Task: estimate the ML-r2SCAN with HSE06 band edges result for Ti_Er in Er₂HfS₅ (Pnma, #62) (in the growth that favours it most) (remark: further charges may be stable).
Answer: formation energy with Fermi level in mid gap 0.94 eV

Task: estimate the ML-r2SCAN+rVV10 result for a dilute Ag solute in Ge (P63/mmc).
Answer: heat of solution from its element 1.63 eV